Estimates, from a fitted model

Columns: ML-estimated average atomic volume [Å³/atom]; ML-estimated isotropic shear modulus [gigapascals]; ML-estimated bulk modulus [GPa]; ML-estimated formation enthalpy [eV/atom]; ML-estimated linear coefficient of thermal expansion [10⁻⁶/K]
Na2As2S6: 23.7 9.5 18.4 -0.54 26.9
NiH12Pb8C6Cl9O8: 16.28 11.9 27.0 -0.9 20.7
HgTl9Ag2Se9: 28.2 10.0 25.8 -0.28 21.7
BaSb2Br6: 34.2 7.5 17.9 -1.2 28.5
Zn3BN3: 11.73 52 126 -0.43 9.6
CoWF6: 13.39 21.0 22.5 -2.5 19.8
Mo3BrO9: 14.96 25.4 46.7 -1.8 18.4
Lu3Fe29Si4B9.9O0.1 (P4/nmm): 11.02 97 186 -0.33 10.2
Sn3CdSr: 29.0 11.9 43.1 -0.36 19.3
CeV2H2CSe6: 19.14 22.1 47.5 -0.8 14.2
CaC3Cl (P21/m): 15.79 24.4 45.9 -0.73 17.5
Sn2P4Cl2O11 (P-1): 15.38 20.3 28.3 -2.1 16.1
Mn5Ni4NaO20: 10.82 54 98 -1.4 9.4
ReH8Cl6N2 (P4/mnc): 14.25 7.9 15.4 -0.68 27.8
V3CuO7: 11.83 35.0 90 -2.2 8.7
FeZnI4O2F5: 20.0 14.7 29.8 -1.4 19.5
Tb3PrNiSe7: 23.5 33.2 70 -1.8 12.4
KHfVF7: 14.22 26.8 55 -3.6 15.7
Ni2ErB2: 11.85 73 164 -0.57 9.8
AlZnTb: 20.7 52 72 -0.52 13.1
KBaP: 33.9 13.6 27.4 -0.9 20.9
Ti4LaSr2KO12: 12.23 91 150 -3.4 10.8
Cu4FeSm4As2O16: 13.09 45.1 114 -2.3 7.4
GaInTm: 22.2 36.7 73 -0.58 15.5
SnMgLi2S4: 22.1 16.4 39.0 -1.2 9.6
Tb4Cr4S11: 18.44 49.9 99 -1.6 11.7
Ca2FP5Pb5 (Cmcm): 24.9 25.3 44.9 -0.67 16.3
Mg2BN2Br: 15.74 28.9 65 -1.3 11.0
Ru4Bi3Cl5O10: 16.90 25.0 47.9 -1.1 13.4
Pr4Sn6Se3O10: 19.30 30.1 62 -2.3 13.6
NiInHSO5: 11.65 31.1 60 -1.4 14.7
Te2PBr6: 34.3 5.6 11.0 -0.32 30.2